According to ML-DFT (r2SCAN), antifluorite sodium oxide has a hole Frohlich coupling of 7.3.
At the ML-DFT (r2SCAN) level, the strontium magnesium gallium nitride SrMg2Ga2N4 (Cm) shows a hole Frohlich coupling of 2.43.
According to ML-DFT (r2SCAN), BaMg2AlSnH5 (C2/m) has a hole Frohlich coupling of 1.13.
According to ML-DFT (r2SCAN), SbMg2ScO6 (R3) has a hole Frohlich coupling of 5.3.
According to ML-r2SCAN+rVV10 and r2SCAN, the bismuth gallium sulfide BiGaS (C2/m) has a hole Frohlich coupling of 0.40.
According to ML-DFT (r2SCAN), the mercury beryllium sulfide Hg3BeS4 (P-43m) has a hole Frohlich coupling of 1.48.
According to ML-r2SCAN+rVV10 and r2SCAN, Hg2GaAlS4 (I-42m) has a hole Frohlich coupling of 1.59.
At the ML-DFT (r2SCAN) level, TlSnCdSiSe4 (I-4) shows a hole Frohlich coupling of 1.81.